Within ML-r²SCAN, VGePt2 (P4/mmm, #123) is found to have an imaginary dielectric function ε_2 (interband only) at 1.25 eV of 35.0.